Surrogate-model predictions

Q: What does ML-HSE06 give for interstitial molybdenum diffusion in 3C-carborundum (space group F-43m) (2+ charge state)?
A: The migration barrier is 2.62 eV.